Machine-learning estimates, not calculations

a body-centered cubic V(110)/cubic BP(110) junction was studied in estimated r2SCAN+rVV10 (remark: this method failed a lab check: work of separation), where its separation work equals 3.97 J m-2. a rhombohedral TlBiTe2(0001)/monoclinic GaTe(20-1) junction was studied in estimated r2SCAN+rVV10, where its separation work equals 0.19 J m-2. Within estimated r2SCAN+rVV10, an AgMg(110) coating on zircon-type ZrSiO4(101) (remark: this method failed a lab check: a work of adhesion's change between two substrates) is found to have an ideal work of separation (W_sep) of 1.44 J m-2. Within estimated r2SCAN+rVV10, a cubic Mg2Sn(111)/cubic Li2S(110) junction is found to have a separation work of 0.79 J m-2. Within estimated r2SCAN+rVV10, a tetragonal MoB(001)/trigonal Sb2Te(0001) junction is found to have a separation work of 1.26 J m-2. a cubic Ni3Ge(100)/body-centered cubic V(110) junction was studied in estimated r2SCAN+rVV10, where its separation work equals 6.18 J m-2. a cubic CoAl(100)/rhombohedral KHoS2(0001) junction was studied in estimated r2SCAN+rVV10 (remark: this method failed a lab check: work of separation), where its separation work equals 0.5 J m-2. Within estimated r2SCAN+rVV10, a cubic Ir(111)/tetragonal Nb4N5(100) junction is found to have a separation work of 3.13 J m-2. an orthorhombic GeAsSe(001)/β-TeO3(01-12) junction was studied in estimated r2SCAN+rVV10, where its separation work equals 0.93 J m-2. Within estimated r2SCAN+rVV10, a hexagonal Ru(10-10)/cubic ZrIr3(110) junction is found to have a separation work of 5.2 J m-2. an orthorhombic AuSn4(010)/rhombohedral NaYS2(10-14) junction was studied in estimated r2SCAN+rVV10 (remark: this method failed a lab check: work of separation), where its separation work equals 0.59 J m-2. P4/mmm FePt(101) on Fm-3m LuN(100) was studied in estimated r2SCAN+rVV10 (remark: this method failed a lab check: work of separation), where its separation work equals 1.66 J m-2. Within estimated r2SCAN+rVV10, Sn(100) on YAlO3(001) (orthorhombic perovskite structure) (remark: this method failed a lab check: a work of adhesion's change between two substrates) is found to have an ideal work of separation (W_sep) of 0.6 J m-2. Within estimated r2SCAN+rVV10, a cubic TiIr3(110)/cubic ScPt3(100) junction is found to have a separation work of 4.87 J m-2. an orthorhombic Nb2B3(010)/orthorhombic YGe(010) junction was studied in estimated r2SCAN+rVV10, where its separation work equals 3.03 J m-2. Within estimated r2SCAN+rVV10, a cubic Fe(110)/rhombohedral NiS(02-21) junction is found to have a separation work of 2.88 J m-2.